| Compound | Symmetry | Case | Functional | Remark | (0/+) defect level above the top of the valence band [eV] |
|---|---|---|---|---|---|
| SrTiSiO5 | C2/c | Al on Ti's site | ML-r2SCAN with HSE06 band edges | further charges may be stable | 0.91 |
| Sr2TeF2 | #139 | Sr self-interstitial (Sr_{i}) | ML-r2SCAN with HSE06 band edges | further charges may be stable | 2.96 |
| BaPtTe2 | P4/mbm | Sb on Te's site | ML-HSE06 | further charges may be stable | 0.20 |
| Ba2CaAl2As4 | #12 | substitutional Ge on the Al site (Ge_{Al}) | ML-HSE06 | further charges may be stable | 0.61 |
| Sr4Nb2O9 | #176 | substitutional Tm on the Sr site (Tm_{Sr}) | ML-r2SCAN with HSE06 band edges | further charges may be stable; 4f levels left out | 4.32 |
| C6H8N4O4 | #9 | C vacancy (V_{C}) | ML-HSE06 | further charges may be stable | 0.48 |
| InBi2Se4Cl | #12 | antisite Cl on the Se sublattice (Cl_{Se}) | ML-HSE06 | further charges may be stable | 1.67 |
| SrB2S4 | #14 | substitutional Be on the B site (Be_{B}) | ML-HSE06 | further charges may be stable | 0.35 |
| BaPt2S3 | #92 | substitutional La on the Ba site (La_{Ba}) | ML-r2SCAN with HSE06 band edges | further charges may be stable | 2.05 |
| Sr2MgAs2 | #36 | substitutional O on the As site (O_{As}) | ML-r2SCAN+rVV10 with HSE06 band edges | further charges may be stable | 1.42 |
| magnesium boronitride (Mg3BN3) | #123 | substitutional Tm on the Mg site (Tm_{Mg}) | ML-r2SCAN with HSE06 band edges | further charges may be stable; 4f levels left out | 1.15 |
| Tl9Ga3Rh20O48 | #4 | antisite Rh on the O sublattice (Rh_{O}) | ML-DD-RSH-CAM | further charges may be stable | 1.16 |